Estimates, from a fitted model

Columns: ML-estimated electrical resistivity [μΩ cm]; ML-estimated formation enthalpy [eV/at.]
LiBaSe | 101, -1.61
PrAl0.53Si1.47 | 60, -0.71
tetragonal holmium ruthenium germanide HoRu2Ge2 (space group #139) | 45.2, -0.67
NNi2C2 | 45.7, 0.26